Within ML-r2SCAN+rVV10, Hg12Nb2Mg3S17 [#115] (remark: without LO-TO splitting) is found to have a highest optical phonon frequency at Γ of 401 1/cm.
Within ML-r2SCAN, Ba3La2In2O9 [R32] (remark: without LO-TO splitting) is found to have a highest optical phonon frequency at Γ of 635 1/cm.
Within ML-r2SCAN+rVV10, MgCaP2Se6 [#146] (remark: without LO-TO splitting) is found to have a highest optical phonon frequency at Γ of 466 1/cm.
HfPd2CoO6 [#12] was studied in ML-r2SCAN+U (remark: without LO-TO splitting), where its highest optical phonon frequency at Γ equals 705 1/cm.